Note: every value here is a machine-learned estimate of the named method's result; none was calculated or measured. Some random noise has been added.

Evaluating the relaxed work of separation (impurity left on the energetically preferred surface) for an overlayer of Pd(001) on Si₃N₄(0001) (β-silicon nitride structure) with O at a coverage of 0.20 ML at the buried interface (remark: this method failed its lab check) with estimated r²SCAN+rVV10 gives 2.01 J/m^2.
In estimated r²SCAN, the separation energy per unit area (after relaxation, impurity kept on the side that minimizes the energy) associated with TiSi-terminated Ti₅Si₃(0001) (Mn5Si3 type) covered first with 1.0e15 Mg atoms per square centimetre and then with Pt(111) (remark: not checked against measurements) is 1.9 J/m^2.
Q: What is the estimated r²SCAN+rVV10 separation energy per unit area (after relaxation, impurity kept on the side that minimizes the energy) for the Re(0001)-on-Hf-terminated SrHfO₃(010) (orthorhombic perovskite type) interface carrying 12.0 Mn atoms per square nanometre (remark: this method failed a lab check: a work of adhesion's change between two substrates)? A: 2.9 J/m^2.
At the estimated HSE06 level, the interstitial-to-cluster binding energy for an interstitial Na atom added to a vacant site bordered by one Mg in substitutional positions in diamond-cubic germanium (#227) (remark: all defects neutral) is about 1.40 eV.
